Estimated by a model fitted to DFT

- Si₃Ge(210) [diamond structure (310)] covered by La₂Si₂O₇(001): surrogate r²SCAN+rVV10 work of separation 1.47 J/m²
- CuGaSe₂(101) covered by KNO₃(112̄0): surrogate r²SCAN+rVV10 work of separation 0.39 J/m²
- MnF₂(100) covered by In(001): surrogate r²SCAN+rVV10 (remark: this method failed a lab check: work of separation) work of separation 0.4 J/m²
- MnO₂(110) covered by SrBiO₃(010): surrogate r²SCAN+rVV10 work of separation 2.25 J/m²
- P21/m Nb2Se3(10-1) on P4/mmm MnPd(110): surrogate r²SCAN+rVV10 work of separation 1.38 J/m²
- P63/mmc Ti3SiC2(0001) on P63/mmc Pt2B(10-10): surrogate r²SCAN+rVV10 work of separation 5.52 J/m²
- Rh(111) covered by Pd₄Se(001): surrogate r²SCAN+rVV10 work of separation 3.55 J/m²
- KO(110) covered by Bi₂O₂Se(101): surrogate r²SCAN+rVV10 work of separation 0.72 J/m²
- YCuO₂(112̄0) covered by Nb₃Ge(111): surrogate r²SCAN+rVV10 (remark: this method failed a lab check: work of separation) work of separation 2.2 J/m²
- I41/amd WB(001) on P21/m TaSe3(10-1): surrogate r²SCAN+rVV10 work of separation 0.84 J/m²
- YH₂(110) covered by ZrTe(101̄1): surrogate r²SCAN+rVV10 work of separation 1.94 J/m²
- CuAlTe₂(103) covered by Ag(100): surrogate r²SCAN+rVV10 (remark: this method failed a lab check: work of separation) work of separation 1.07 J/m²